Machine-learning estimates, not calculations

formula & method & remark & work of separation [J/m²] \\
\hline
Fm-3m SrO(100) on Fm-3m KCl(100) & ML-predicted r²SCAN+rVV10 & - & 0.3 \\
Fm-3m TiN(100) on I4/mcm CsN3(112) & ML-predicted r²SCAN+rVV10 & this method failed a lab check: work of separation & 1.12 \\
cubic LaRu$_2$(111)/cubic RbF(100) stack & ML-predicted r²SCAN+rVV10 & this method failed a lab check: work of separation & 0.56 \\
hexagonal VB$_2$(10$\bar{1}$2)/rhombohedral InF$_3$(01$\bar{1}$2) stack & ML-predicted r²SCAN+rVV10 & this method failed a lab check: work of separation & 1.97 \\